# Output of a DFT surrogate for real and hypothetical materials (not calculations)

ML-r²SCAN run on LaIn2Sn (space group P4/mmm) finished: imaginary part of the interband dielectric function at 0.75 eV = 47
ML-r²SCAN run on B2 Ir2 Rh1 Y1 (space group #65) finished: imaginary part of the interband dielectric function at 0.75 eV = 27
ML-r²SCAN run on C1 Ti3 Zn1 (space group #221) finished: imaginary part of the interband dielectric function at 0.75 eV = 12
ML-r²SCAN run on La6 N1 Re2 Rh1 (space group #146) finished: imaginary part of the interband dielectric function at 0.75 eV = 43
ML-r²SCAN run on Mg3 Ni4 Zn1 (space group #10) finished: imaginary part of the interband dielectric function at 0.75 eV = 36
ML-r²SCAN run on Ag2 Ca12 Ni1 Rh9 (space group #123) finished: imaginary part of the interband dielectric function at 0.75 eV = 43
ML-r2SCAN+rVV10 run on Ag3 Ba2 Bi4 Zn1 (space group #115) finished: imaginary part of the interband dielectric function at 0.75 eV = 13
ML-r²SCAN run on Ca15 Ge10 Rb6 Sn5 (space group #227) finished: imaginary part of the interband dielectric function at 0.75 eV = 7
ML-r²SCAN run on CuZr4S8 (space group R-3m) finished: imaginary part of the interband dielectric function at 0.75 eV = 0.8
ML-r²SCAN run on B20 Ir15 La2 Pt10 Ru3 (space group #5) finished: imaginary part of the interband dielectric function at 0.75 eV = 35
ML-r²SCAN run on Hf2 Mg2 Pd3 (space group #166) finished: imaginary part of the interband dielectric function at 0.75 eV = 51
ML-r²SCAN run on Au1 B4 C2 P1 (space group #187) finished: imaginary part of the interband dielectric function at 0.75 eV = 13
ML-r²SCAN run on Si2ThRh3 (space group Cmmm) finished: imaginary part of the interband dielectric function at 0.75 eV = 30
ML-r2SCAN+rVV10 run on ScIn2P4 (space group Imma) finished: imaginary part of the interband dielectric function at 0.75 eV = 13
ML-r²SCAN run on Bi4 Mn4 Se9 Y4 (space group #67) finished: imaginary part of the interband dielectric function at 0.75 eV = 6
ML-r²SCAN run on Sr2InGa4Sn3 (space group P-4m2) finished: imaginary part of the interband dielectric function at 0.75 eV = 29
ML-r²SCAN run on Ir3 Tl2 (space group #194) finished: imaginary part of the interband dielectric function at 0.75 eV = 47
ML-r²SCAN run on S1 Ta2 Te2 (space group #11) finished: imaginary part of the interband dielectric function at 0.75 eV = 18
ML-r2SCAN+rVV10 run on As1 Lu6 Sb2 Se3 (space group #13) finished: imaginary part of the interband dielectric function at 0.75 eV = 10
ML-r²SCAN run on Li1 Te5 Y6 (space group #12) finished: imaginary part of the interband dielectric function at 0.75 eV = 31
ML-r²SCAN run on Ga3 Ho2 Zn1 (space group #194) finished: imaginary part of the interband dielectric function at 0.75 eV = 38
ML-r²SCAN run on Y3Ir4B4 (space group Immm) finished: imaginary part of the interband dielectric function at 0.75 eV = 30
ML-r²SCAN run on Au7 Cu1 (space group #225) finished: imaginary part of the interband dielectric function at 0.75 eV = 8
ML-r²SCAN run on Hf10Mg4Co3Ir6Rh (space group P4/mmm) finished: imaginary part of the interband dielectric function at 0.75 eV = 39
ML-r²SCAN run on Mg5 Ni1 Ti4 (space group #123) finished: imaginary part of the interband dielectric function at 0.75 eV = 45
ML-r²SCAN run on BaPbSi2 (space group R-3m) finished: imaginary part of the interband dielectric function at 0.75 eV = 18
ML-r2SCAN+rVV10 run on La5 Se4 Sn1 (space group #139) finished: imaginary part of the interband dielectric function at 0.75 eV = 9
ML-r²SCAN run on Sb1 Sn8 (space group #139) finished: imaginary part of the interband dielectric function at 0.75 eV = 47
ML-r²SCAN run on Ge1 Se1 Te5 (space group #123) finished: imaginary part of the interband dielectric function at 0.75 eV = 68
ML-r²SCAN run on Ga1 Ni27 Si26 (space group #221) finished: imaginary part of the interband dielectric function at 0.75 eV = 51
ML-r²SCAN run on C3 Ti1 Zr2 (space group #12) finished: imaginary part of the interband dielectric function at 0.75 eV = 32
ML-r²SCAN run on SrPt2GaMg (space group P21/m) finished: imaginary part of the interband dielectric function at 0.75 eV = 48